Surrogate-model predictions

zinc-blende GaAs, Zr in place of one Ga atom paired with a Ni_i interstitial by estimated HSE06 => neutral complex dissociation energy 0.14 eV
monoclinic HfO2, first-neighbour pair formed by Cd at a site normally held by Hf and Si on the O sublattice by estimated HSE06 => fixed-charge binding energy for Cd_Hf(-2) + Si_O(-2) → Cd_Hf–Si_O(-4) -0.4 eV
diamond-cubic Ge (Fd-3m), complex of a single In atom replacing Ge and substitutional Si on the Ge site at nearest-neighbour separation by surrogate HSE06 => binding energy (positive if they attract) (between neutral defects) 0 eV
litharge-type SnO, Al on the Sn site paired with Mo replacing a Sn atom by estimated HSE06 => energy gain upon Al_Sn(-1) + Mo_Sn(+2) → Al_Sn–Mo_Sn(+1) 0.53 eV
wurtzite AlN (P63mc), nearest-neighbor pair of a Sn_Al substitution and a S_N substitution by surrogate HSE06 => pair binding energy (S_N(+1) + Sn_Al(-1) → S_N–Sn_Al(0)) 1.12 eV
cubic BN, K_i-Li_i pair by ML-HSE06 => binding energy evaluated at the conduction band's bottom 1.97 eV
monoclinic ZrO2, nearest-neighbor pair of Sb at a Zr site and substitutional Hf on the Zr sublattice by ML-HSE06 => fixed-charge binding energy for Hf_Zr(0) + Sb_Zr(+1) → Hf_Zr–Sb_Zr(+1) 0 eV
α-Al2O3, Cl on O's site next to Cu on Al's site by estimated HSE06 => stabilization energy of the pair in Cl_O(+1) + Cu_Al(-1) → Cl_O–Cu_Al(0) 1.46 eV
argutite (GeO2), Fe_Ge substitutional defect and an empty Ge lattice site on neighbouring sites by ML-estimated HSE06 => reaction energy gain for Fe_Ge(+1) + v_Ge(0) → Fe_Ge–v_Ge(+1) 0.96 eV
wurtzite ZnO, complex of the S-on-O substitution and Sn at a site normally held by Zn at nearest-neighbour separation by ML-HSE06 => E_B (neutral) -0.01 eV
diamond cubic Si (Fd-3m), Zn-on-Si substitution and Pd occupying one Si site on neighbouring sites by estimated HSE06 => complex binding energy, Pd_Si(+1) + Zn_Si(-1) → Pd_Si–Zn_Si(0) 1.93 eV
rock-salt MgO, Cl atom occupying an O site next to interstitial F by ML-HSE06 => binding energy in the neutral charge state 6.25 eV